Machine-learning estimates for known or invented materials (not calculations):

Calculations on YPSe₃S [P1̄] with ML-r2SCAN+rVV10 yield an incompressibility of 21 GPa.
With ML-r2SCAN, we obtain for Ba₂CuZn₄Si₃ [P4̄m2] an incompressibility of 64 GPa.
Calculations on Cs₂MgFeF₇ [P1̄] with ML-r2SCAN+U yield an incompressibility of 42 GPa.
With ML-r2SCAN, we obtain for AcAu₂Zn₄ [P4₂/mnm] an incompressibility of 91 GPa.
With ML-r2SCAN, we obtain for CWO₅ [P4/n] an incompressibility of 30 GPa.
With ML-r2SCAN, we obtain for Ir₃Tl₄Si₄ [Immm] an incompressibility of 64 GPa.
Calculations on Zr2W3Re [P63/mmc] with ML-r2SCAN yield an incompressibility of 240 GPa.
With ML-r2SCAN, we obtain for CrPd12Sb3 [P4/mmm] an incompressibility of 164 GPa.